Values estimated by a neural network (not simulated directly)

ML-r2SCAN+rVV10 run on hexagonal GaN(11-20) on top of Sb2Se3(100) (remark: this method failed a lab check) finished: work of separation = 0.48 J/m²